Machine-learning estimates, not calculations

* rhombohedral Fe2O3(01-12)/cubic Cu3TaS4(110): ML-estimated r2SCAN+rVV10 work of separation 0.59 J/m²
* rhombohedral Ti2O3(01-12)/orthorhombic CaAg(001): ML-estimated r2SCAN+rVV10 work of separation 1.13 J/m²
* Cmcm BaZnOS(001) on R-3m Th3N4(0001): ML-estimated r2SCAN+rVV10 work of separation 0.74 J/m²
* cubic PdCu3(100)/cubic PaAs(100): ML-estimated r2SCAN+rVV10 work of separation 2.87 J/m²
* cubic LiZn(110)/tetragonal WSi2(101): ML-estimated r2SCAN+rVV10 work of separation 2.37 J/m²
* Pm-3m YB6(110) on P2/c ZnWO4(110): ML-estimated r2SCAN+rVV10 (remark: this method failed a lab check: work of separation) work of separation 1.93 J/m²
* cubic NdCd(110)/monoclinic Y2MoO6(010): ML-estimated r2SCAN+rVV10 (remark: this method failed a lab check: work of separation) work of separation 2.1 J/m²
* trigonal Ti6O(10-10)/trigonal Rb2PtC2(11-20): ML-estimated r2SCAN+rVV10 (remark: this method failed a lab check: work of separation) work of separation 1.72 J/m²
* Fm-3m Ir(100) on Pm-3m SrTiO3(100): ML-estimated r2SCAN+rVV10 (remark: this method failed a lab check: work of separation) work of separation 2.94 J/m²
* trigonal La2O3(0001)/rhombohedral Ba2NF(0001): ML-estimated r2SCAN+rVV10 work of separation 0.94 J/m²
* tetragonal WSi2(001)/hexagonal WN(0001): ML-estimated r2SCAN+rVV10 work of separation 4.86 J/m²
* I4/mcm Cr5B3(112) on Pnma CuSbS2(001): ML-estimated r2SCAN+rVV10 (remark: this method failed a lab check: work of separation) work of separation 3.16 J/m²
* orthorhombic Ni2Si(001)/cubic TiC(100): ML-estimated r2SCAN+rVV10 work of separation 3.05 J/m²
* cubic MgCu2(110)/hexagonal NiAs(10-10): ML-estimated r2SCAN+rVV10 work of separation 2.45 J/m²
* P63/mmc Hf(0001) on P-3m1 SrMg2Bi2(0001): ML-estimated r2SCAN+rVV10 (remark: this method failed a lab check: work of separation) work of separation 1.72 J/m²
* cubic Au(110)/orthorhombic TiSi(001): ML-estimated r2SCAN+rVV10 work of separation 2.83 J/m²